Estimates from a network trained on simulations for known or invented materials (not calculations):

We ran ML-DFT-r2SCAN on Bi7Nb3O18 (P1) and found that its αe is 3.18.
We ran ML-DFT-r2SCAN on monoclinic strontium holmium calcium oxide SrHo2CaO5 (No. 5) and found that its αe is 2.64.
We ran ML-DFT-r2SCAN on NASICON-type BaZr4(PO4)6 and found that its αe is 11.0.
When monoclinic Ga(OH)2Cl (No. 11) is calculated with ML-r2SCAN+rVV10 and r2SCAN, the αe is 1.99.
We ran ML-r2SCAN+rVV10 and r2SCAN on triclinic cadmium gallium tin phosphide Cd2GaSn2P5 (No. 2) and found that its αe is 0.111.
We ran ML-DFT-r2SCAN on monoclinic Sr2ErSbO6 (No. 14) and found that its αe is 2.13.
We ran ML-DFT-r2SCAN on tetragonal mercury gold fluoride HgAu2F8 (No. 124) and found that its αe is 3.58.
We ran ML-r2SCAN+rVV10 and r2SCAN on triclinic yttrium titanium fluoride Y6TiF22 (No. 2) and found that its αe is 19.8.